According to ML-r2SCAN with HSE06 band edges, a ZrNi₂Ga contact to BAs(001) (remark: this method failed a lab check) has a barrier height ΦBn of 1.27 eV.
According to ML-r2SCAN+rVV10, the (10-14) surface of MgGa4As4Se in R3m has a surface energy σ of 0.88 J m-2.
According to ML-r2SCAN+rVV10, I41md TaP(001) on P-3m1 Er2O2Se(0001) (remark: this method failed a lab check) has a work per unit area to separate the interface into two free surfaces of 2.26 J m-2.
At the ML-RPBE level, the (10-1) monoclinic C₂NiZr₂ surface in No. 15 shows a DFT-RPBE adsorption energy E_ads of H of -0.68 eV.
At the ML-r2SCAN+U level, triclinic Mn₈O₁₆SrTh₃ in No. 1 shows a bulk modulus B0 of 144 GPa.
According to ML-r2SCAN meta-GGA, MgZrPdCu in F-43m has a bulk modulus B0 of 118 GPa.
According to ML-r2SCAN meta-GGA, orthorhombic NiUZr₂ in No. 71 has a plasma frequency ωp of 3.17 eV.
According to an ML model of a dielectric-dependent hybrid+SOC, LaScO3/BaSn0.25Ge0.75O3 on KTaO3(001) (remark: this method failed a lab check) has a CBO (BaSn₀.₂₅Ge₀.₇₅O₃ − LaScO₃) of -4.04 eV.
According to ML-r2SCAN+rVV10, the (010) monoclinic CoO₄PdSr₂ surface in No. 7 (from the bulk band edges) has an ionisation energy of 3.77 eV.
At the ML-r2SCAN+rVV10 with HSE06 band edges level, Im-3m Ta(100) on Pnma NdScO3(100) (remark: this method failed a lab check; 4f levels left out) shows a barrier height ΦBn of 1.63 eV.
At the ML-RPBE level, the (103) tetragonal Au₂Si₂Tm surface in No. 139 shows a DFT-RPBE adsorption energy E_ads of H of 0.00 eV.
According to ML-r2SCAN+rVV10, Cl₂TeSe₂ (2L) (remark: this method failed a lab check) has an energy per unit area required to separate the layers of 0.256 J m-2.